Estimates, from a fitted model

# ML-estimated band gap energy [eV]; ML-estimated volume modulus [GPa]
LaP0.92Si0.08 | 0.39 80
FeGa2.9Se0.1 | 0.45 100
Ag1 Co1 Ge1 Se3 | 1.02 46
Gd4Se3S4 | 1.47 68
Cu2Ge0.08C1.92 | 1.78 100
Au1 Na1 O2 [Pmmm] | 1.73 70
Cr0.35Mn0.65S | 1.43 63
As5 Ba1 Cs1 O9 | 3.59 29
BSb0.03As0.97 | 1.74 140
Ba0.96Fe0.04O | 3.26 75
Li4MgSi2O6 | 7.46 80
Al1 In1 Ni1 O4 | 3.21 190
F6 Rb2 Sn1 [Fm-3m] | 7.62 22
ZnCu2Si0.03Ge0.97S4 [Pmn2_1] | 2.22 90
K2 O6 Sb2 Sn1 | 3.37 42
Ca1 Ho2 S4 | 2.87 71
Sb0.93Bi0.07SI [Pnma] | 1.80 21
Cd0.83Mn0.17Te | 1.76 39
Mo0.82W0.18O2 | 0.98 230
Bi1 P2 Rb2 S7 | 2.07 18
CeFe4O12 | 0.90 100
Ba1 Na2 O4 Si1 | 5.61 71
I1 Na5 Se2 | 2.85 22
Ca3 Ir2 O7 | 0.27 160